crystal & space group & theory & remark & predicted band gap [eV] \\
\hline
Ca₂AlTaO₆ & Fm3̄m & ML-HSEsol & - & 5.3 \\
Ba6CaPbBr8Cl8 & I4/mmm & ML-HSE06 & - & 5.1 \\
TlAg₇In₈O₁₆ & C2/m & ML-DD-r2SCANH with spin-orbit coupling & - & 1.9 \\
Tm₃AlO₆ & Cmc2₁ & ML-HSE06 & 4f levels left out & 6.1 \\